Estimates, from a fitted model

Columns: ML-estimated compression modulus [GPa]; ML-estimated melting point [K]; ML-estimated thermal conductivity [W/(m K)]
B12.4In0.6P2: 170 2200 40
Ga4Fe5: 130 1200 9
Ag2YbSi2: 92 1400 33
HfSi3: 132 1700 26
TeW2O8: 56 1100 2.0
Mg0.2V2.8O4: 183 2100 6.6
SiNi2H2O5: 92 1400 4.7
MoVO3: 190 2000 8